* amorphous Hf55Si39Al6 oxide: ML-r2SCAN+rVV10 (remark: a learned potential made the glass) E-modulus 105 GPa